C12H15Cl3O4 (P1, no. 1) by ML-r²SCAN + spin-orbit coupling => r2SCAN gap with the coupling 4.0 eV